{"compound": "ZrIrP", "space_group": "P21/m", "method": "ML-r²SCAN", "transverse contraction ratio": 0.297}
{"compound": "LaCu2AlSn", "space_group": "P4/nmm", "method": "ML-r²SCAN", "transverse contraction ratio": 0.280}
{"compound": "La3Ag2", "space_group": "P4/mmm", "method": "ML-r²SCAN", "transverse contraction ratio": 0.304}
{"compound": "GdRu2P2", "space_group": "I4/mmm", "method": "ML-r²SCAN", "transverse contraction ratio": 0.235}
{"compound": "La4GeBi2Te", "space_group": "P21/c", "method": "ML-r2SCAN+rVV10", "transverse contraction ratio": 0.262}
{"compound": "V5Al8", "space_group": "P-31m", "method": "ML-r²SCAN", "transverse contraction ratio": 0.217}
{"compound": "Y6Au5", "space_group": "Immm", "method": "ML-r²SCAN", "transverse contraction ratio": 0.339}
{"compound": "Ba9Y3Fe4", "space_group": "R-3m", "method": "ML-r²SCAN", "transverse contraction ratio": 0.289}